Machine-learning estimates, not calculations

Within estimated HSE06, the complex formed by a scandium atom occupying an yttrium lattice site and a zirconium atom occupying an yttrium lattice site in cubic yttria [Ia-3, cubic] is found to have an Eb for Sc_Y⁰ + Zr_Y⁰ -> (Sc_Y–Zr_Y)⁰ (energy cost of separating the pair) of 0.16 eV.
Within ML-HSE06, Cu on In's site next to Si on In's site in bixbyite In2O3 [Ia-3] is found to have an Eb for Cu_In⁰ + Si_In¹⁺ -> (Cu_In–Si_In)¹⁺ (energy cost of separating the pair) of 0.66 eV.
The complex formed by a gallium atom occupying a tin lattice site and a hafnium atom occupying a tin lattice site in α-tin monoxide [P4/nmm, tetragonal] was studied in ML-HSE06, where its Eb for Ga_Sn⁰ + Hf_Sn⁰ -> (Ga_Sn–Hf_Sn)⁰ (energy cost of separating the pair) equals 0.06 eV.
Within surrogate HSE06, the complex formed by a barium atom occupying an aluminum lattice site and the copper interstitial in θ-aluminum oxide is found to have an Eb for neutral pair from neutral constituents (energy cost of separating the pair) of 5.61 eV.
The complex formed by a zinc atom occupying an aluminum lattice site and the vanadium interstitial in w-aluminum nitride was studied in surrogate HSE06, where its Eb for Zn_Al¹⁻ + vanadium_i¹⁺ -> (Zn_Al–vanadium_i)⁰ (energy cost of separating the pair) equals 1 eV.
Within surrogate HSE06, Re on Zr's site next to interstitial K in monoclinic ZrO2 [P21/c] is found to have an Eb for Re_Zr¹⁺ + K_i¹⁺ -> (Re_Zr–K_i)²⁺ (energy cost of separating the pair) of 0.01 eV.
Within surrogate HSE06, the complex formed by a tellurium atom occupying an oxygen lattice site and the fluorine interstitial in α-quartz silica is found to have an Eb for Te_O⁰ + F_i¹⁻ -> (Te_O–F_i)¹⁻ (energy cost of separating the pair) of 0.92 eV.
The complex formed by a cadmium atom occupying a hafnium lattice site and a niobium atom occupying a hafnium lattice site in hafnia [Pca2_1, orthorhombic] was studied in estimated HSE06, where its Eb for neutral pair from neutral constituents (energy cost of separating the pair) equals 3.21 eV.
Within surrogate HSE06, the complex formed by substitutional gold and substitutional vanadium in diamond-cubic germanium [Fd-3m, cubic] is found to have an Eb for Au_Ge¹⁻ + vanadium_Ge¹⁻ -> (Au_Ge–vanadium_Ge)²⁻ (energy cost of separating the pair) of 0.78 eV.
The complex formed by a gold atom occupying a silicon lattice site and a phosphorus atom occupying a carbon lattice site in 4H-silicon carbide was studied in surrogate HSE06, where its Eb for Au_Si⁰ + P_C¹⁺ -> (Au_Si–P_C)¹⁺ (energy cost of separating the pair) equals 0.67 eV.
The complex formed by a manganese atom occupying a germanium lattice site and the manganese interstitial in zinc-blende Si0.5Ge0.5 (an ordered alloy) was studied in ML-estimated HSE06, where its Eb for neutral pair from neutral constituents (energy cost of separating the pair) equals 1.4 eV.
The complex formed by a copper atom occupying a silicon lattice site and a phosphorus atom occupying an oxygen lattice site in zircon-type hafnium silicate was studied in ML-HSE06, where its Eb for Cu_Si¹⁻ + P_O²⁺ -> (Cu_Si–P_O)¹⁺ (energy cost of separating the pair) equals 5.34 eV.
K on Ga's site next to Mn on Zn's site in InGaZnO4 [P2/m] (an ordered alloy) was studied in ML-HSE06, where its Eb for K_Ga¹⁻ + Mn_Zn⁰ -> (K_Ga–Mn_Zn)¹⁻ (energy cost of separating the pair) equals 0.84 eV.
The complex formed by an arsenic atom occupying a nitrogen lattice site and a phosphorus atom occupying a gallium lattice site in wurtzite gallium nitride [P6_3mc, hexagonal] was studied in surrogate HSE06, where its Eb for neutral pair from neutral constituents (energy cost of separating the pair) equals 1.09 eV.
Within ML-predicted HSE06, the complex formed by a rhenium atom occupying a calcium lattice site and a silicon atom occupying a calcium lattice site in cubic calcium fluoride is found to have an Eb for neutral pair from neutral constituents (energy cost of separating the pair) of 1.5 eV.
Within ML-estimated HSE06, the complex formed by an aluminum atom occupying a lanthanum lattice site and a selenium atom occupying an oxygen lattice site in A-type lanthana is found to have an Eb for Al_La⁰ + Se_O⁴⁺ -> (Al_La–Se_O)⁴⁺ (energy cost of separating the pair) of 1.83 eV.
Within ML-predicted HSE06, Ge on Si's site next to interstitial Si in Si2N2O [Cmc21] is found to have an Eb for neutral pair from neutral constituents (energy cost of separating the pair) of 1.45 eV.
The complex formed by substitutional phosphorus and substitutional palladium in diamond cubic silicon was studied in ML-estimated HSE06, where its Eb for neutral pair from neutral constituents (energy cost of separating the pair) equals 1.14 eV.
The complex formed by a gallium atom occupying a sulfur lattice site and a potassium atom occupying a molybdenum lattice site in molybdenite (molybdenum disulphide) [P6_3/mmc, hexagonal] was studied in ML-predicted HSE06, where its Eb for Ga_S⁰ + K_Mo⁰ -> (Ga_S–K_Mo)⁰ (energy cost of separating the pair) equals 1.78 eV.
The complex formed by the fluorine interstitial and the nitrogen interstitial in zinc-blende indium phosphide [F-43m, cubic] was studied in ML-HSE06, where its Eb for F_i¹⁻ + N_i⁰ -> (F_i–N_i)¹⁻ (energy cost of separating the pair) equals 0.5 eV.
Within ML-predicted HSE06, the complex formed by an indium atom occupying a silicon lattice site and a strontium atom occupying a silicon lattice site in β-silicon nitride [P6_3/m, hexagonal] is found to have an Eb for EF at the VBM (energy cost of separating the pair) of 0.78 eV.
The complex formed by a tungsten atom occupying a boron lattice site and a zirconium atom occupying a boron lattice site in zinc-blende boron arsenide was studied in ML-HSE06, where its Eb for W_B²⁺ + Zr_B¹⁺ -> (W_B–Zr_B)³⁺ (energy cost of separating the pair) equals -0.58 eV.
Within surrogate HSE06, the complex formed by a nitrogen atom occupying an oxygen lattice site and the fluorine interstitial in anatase (titanium dioxide) is found to have an Eb for neutral pair from neutral constituents (energy cost of separating the pair) of 1.51 eV.
The complex formed by an indium atom occupying a lanthanum lattice site and the vanadium interstitial in rhombohedral perovskite LAO was studied in estimated HSE06, where its Eb for In_La⁰ + vanadium_i³⁺ -> (In_La–vanadium_i)³⁺ (energy cost of separating the pair) equals 0.72 eV.